Learned estimates of DFT results for materials that may not exist (not first-principles results):

Compound  Space group  Functional  Unscreened plasma energy of free electrons [eV]
ZnMnZr2  P4/mmm, No. 123  ML-DFT (r2SCAN)  3.9
Mg5SiP  P4/mmm  ML-DFT (r2SCAN)  4.7
Ca5Si2Sb2  Cmce, No. 64  ML-DFT (r2SCAN)  1.4
Pd5Pt6Ag  Immm  ML-DFT (r2SCAN)  5.2